Within ML-r2SCAN+rVV10, Au(111) on La2O3(0001) (A-type sesquioxide structure) (remark: this method failed a lab check) is found to have an interfacial cleavage energy of 0.76 J m-2. Within ML-r2SCAN+rVV10, tantalum(110)/olivine-structured beryllium aluminate (100) (remark: this method failed a lab check) is found to have an interfacial cleavage energy of 2.05 J m-2. Within ML-r2SCAN+rVV10, iron(110)/lithium niobate-structured lithium tantalate (11−20) (remark: this method failed a lab check) is found to have an interfacial cleavage energy of 1.90 J m-2. Pt3Sn(111) on Ti2N(111) (anti-rutile structure) was studied in ML-r2SCAN+rVV10 (remark: this method failed a lab check), where its interfacial cleavage energy equals 3.42 J m-2. Cd(0001) on Al2O3(11−20) (corundum structure) was studied in ML-r2SCAN+rVV10 (remark: this method failed a lab check), where its interfacial cleavage energy equals 0.55 J m-2. Cr(110) on Hf-ended SrHfO3(101) (orthorhombic perovskite structure) was studied in ML-r2SCAN+rVV10 (remark: this method failed a lab check), where its interfacial cleavage energy equals 1.87 J m-2. Within ML-r2SCAN+rVV10, calcium(001)/Nb-terminated aluminium diboride-structured niobium diboride (0001) (remark: this method failed a lab check) is found to have an interfacial cleavage energy of 2.10 J m-2. Within ML-r2SCAN+rVV10, CuAu(101)/rock salt-structured vanadium nitride (110) (remark: this method failed a lab check) is found to have an interfacial cleavage energy of 2.44 J m-2.